ML-r2SCAN predicts that CaMg6Zn7Ge4Pt6 in P-62m has a modulus of elasticity in shear of 39.8 GPa. ML-r2SCAN gives Sc5In4Y3 in P-3m1 a modulus of elasticity in shear of 38.9 GPa. ML-r2SCAN+rVV10 gives AgCd2InS4 in Cmmm a modulus of elasticity in shear of 31.7 GPa. ML-r2SCAN predicts that Y2RhSnSi in Cmcm has a modulus of elasticity in shear of 50 GPa.